Neural-network predictions (not first-principles results):

| compound | functional | remark | result |
|---|---|---|---|
| monoclinic V2O5(001)/cubic BAs(110) heterojunction | ML-r2SCAN+rVV10 with HSE06 band edges | - | band offset VBM(V2O5) − VBM(BAs) -2.16 eV |
| Pm-3m KMnF3(110) on P63/mmc InGaO3(0001) | ML-r2SCAN+rVV10 with HSE06 band edges | - | band offset VBM(KMnF3) − VBM(InGaO3) 0.94 eV |
| tetragonal Ba2ZrO4(001)/cubic NaCl(110) heterojunction | ML-r2SCAN+rVV10 with HSE06 band edges | - | band offset VBM(Ba2ZrO4) − VBM(NaCl) 1.66 eV |
| rhombohedral MgPSe3(0001)/tetragonal PbClF(001) heterojunction | ML-r2SCAN+rVV10 with HSE06 band edges | - | band offset VBM(MgPSe3) − VBM(PbClF) 1.45 eV |
| Fm-3m CaF2(111) on Fm-3m PbS(100) | ML-r2SCAN+rVV10 with HSE06 band edges | - | band offset VBM(CaF2) − VBM(PbS) -5.29 eV |
| lorándite TlAsS2(001)/tetragonal Sr3Ti2O7(001) heterojunction | ML-r2SCAN+rVV10 with HSE06 band edges | - | band offset VBM(TlAsS2) − VBM(Sr3Ti2O7) 0.59 eV |
| R-3m Cs2O(0001) on R-3 CaSnO3(0001) | ML-r2SCAN+rVV10 with HSE06 band edges | - | band offset VBM(Cs2O) − VBM(CaSnO3) 2.93 eV |
| cubic CeO2(110)/cubic InP(110) heterojunction | ML-r2SCAN+rVV10 with HSE06 band edges | - | band offset VBM(CeO2) − VBM(InP) -2.29 eV |
| rhombohedral NaErS2(10-14)/cubic BaO(100) heterojunction | ML-r2SCAN+rVV10 with HSE06 band edges | 4f levels left out | band offset VBM(NaErS2) − VBM(BaO) 1.07 eV |
| tetragonal SmSF(001)/rhombohedral GaBO3(10-11) heterojunction | ML-r2SCAN+rVV10 with HSE06 band edges | 4f levels left out | band offset VBM(SmSF) − VBM(GaBO3) 2.03 eV |
| monoclinic Ba2ZnO3(001)/tetragonal Ga2Te5(101) heterojunction | ML-r2SCAN+rVV10 with HSE06 band edges | - | band offset VBM(Ba2ZnO3) − VBM(Ga2Te5) -1.73 eV |
| rhombohedral LaSb5O12(10-14)/rhombohedral Sb2Te3(0001) heterojunction | ML-r2SCAN+rVV10 with HSE06 band edges | - | band offset VBM(LaSb5O12) − VBM(Sb2Te3) -2.52 eV |